Rough figures, taken from calculations and perturbed at random

monoclinic hafnium(IV) oxide, migration of the P interstitial, q = +5
functional: approximate DFT (r2SCAN)
E_mig within the (1 0 0) plane: 2.45 eV